1. Sr3PbO4 (space group Fmm2, orthorhombic): ML-r2SCAN εs 28.3
2. Y2Pd2O7 (space group Fd-3m, cubic), (1 1 1) slab: ML-r2SCAN specific surface energy 1.63 J/m^2
3. MgTa4O11 (space group P6322, hexagonal), neutral tantalum vacancy, under tantalum-rich conditions: ML-r2SCAN E_f 15.75 eV
4. V3Zn2N (space group P4132, cubic): ML-PBEsol room-temperature resistivity 80 μΩ-cm
5. RbBaSb2Nb3O9 (space group P4mm, tetragonal), (0 0 1) slab: ML-RPBE DFT (RPBE) adsorption energy for N* 1.47 eV
6. PdMn2Ni9 (space group P4/mmm): ML-r2SCAN G 93 GPa
7. TaTi3TeAuO12 (space group P2/m), neutral O vacancy, O-rich: ML-r2SCAN E_f 2.18 eV
8. Eu2PdGe (space group Amm2, orthorhombic): ML-r²SCAN+rVV10 estimated electronic band gap 0.00 eV
9. C8H20Cu3N2O14As4 (space group P-1): ML-r²SCAN+rVV10 (remark: without LO-TO splitting) highest Γ-point phonon frequency 3447 1/cm
10. Cd(0001)/YNiSb(110): ML-r²SCAN+rVV10 (remark: this method failed a lab check) separation work 1.40 J/m^2
11. InAlN (In content 25%)/AlGaN (Al content 12.5%) heterostructure on GaN(10−10): ML-HSE06 with spin–orbit coupling (remark: this method failed a lab check) conduction band offset of Al0.125Ga0.875N with respect to In0.25Al0.75N 0.07 eV
12. O7Se (space group Cmcm): ML-r2SCAN bulk modulus K 12.2 GPa
13. Ba3Se4O11 (space group P-1), (001) surface, from the bulk band edges: ML-HSE06 E_vac − E_VBM 6.39 eV
14. crystalline TiRu/a-Al2O3 interface, interfacial oxygen 2 nm⁻²: ML-r2SCAN (remark: a learned potential made the glass; this method failed a lab check) effective gate work function φm,eff 4.13 eV
15. Ba2GeS4 (space group P21/m, monoclinic): ML-r²SCAN+rVV10 bulk modulus K 34.6 GPa
16. Co2AlSi2(0001)/Sr2SnS4(010) contact: ML-r²SCAN+rVV10 with HSE06 band edges (remark: this method failed a lab check) n-SBH 1.46 eV
17. SrTh4(PO4)6 (space group R-3, rhombohedral), substitutional sulfur on the oxygen site: ML-HSE06 (remark: further charges may be stable) E(1+/0) - E_VBM 1.54 eV
18. Sr2FeH6 (space group Fm-3m, cubic): ML-r²SCAN+U and HSE06 high-frequency dielectric constant 3.71
19. Tl2Cd(SeO3)2 (space group P21/m): ML-r2SCAN hole mass 2.30 m0
20. amorphous Sn48As40C12 oxide: ML-r²SCAN+rVV10 (remark: a learned potential made the glass) Young modulus 74 GPa
21. Nb3Bi (space group I-4, tetragonal), (0 0 1) slab: ML-r2SCAN work function Φ 3.86 eV
22. GaFe2HgTe2Cl2O7 (space group P1, triclinic): ML-r2SCAN hole mass 18.1 m0
23. Ir6B5 (space group C2/c, monoclinic), (0 0 1) slab: an ML model of the study of adsorption in HSE06 (starting from r²SCAN's structures) HSE06 ΔE_ads(H) -0.63 eV
24. Y3Rh4Ga2 (space group C2/m): ML-r2SCAN bulk modulus K 117 GPa
25. Ca7Zr7GaAs8 (space group P-31m, trigonal): ML-r²SCAN+rVV10 estimated electronic band gap 0.00 eV
26. MgAl2SnSb4 (space group I-4, tetragonal), (1 1 2) slab: ML-r²SCAN+rVV10 E_vac − E_VBM 4.97 eV
27. Nb3Pt contact on AlGaN2(000-1): ML-r²SCAN with HSE06 band edges (remark: this method failed a lab check) n-SBH 1.79 eV
28. Nb5Ga3 (space group I4/mcm), Nb and Ga on each other's sites, charge: 0: ML-r2SCAN swap energy ΔE_swap for two nearby atoms 2.12 eV
29. In0.3125Al0.125Ga0.5625As/AlAs heterostructure on GaAs(001): ML-HSE06 with spin–orbit coupling (remark: this method failed a lab check) valence band offset of In0.3125Al0.125Ga0.5625As with respect to AlAs 0.63 eV
30. Fe2Co3Al (space group P-3m1, trigonal): ML-r2SCAN intraband plasma frequency 5.41 eV
31. Cu(111)–1L-phosphorene interface: ML-r²SCAN+rVV10 unrelaxed separation energy per unit area 1.49 J/m^2
32. C22H12S2 (space group P1): ML-r²SCAN+rVV10 estimated electronic band gap 1.80 eV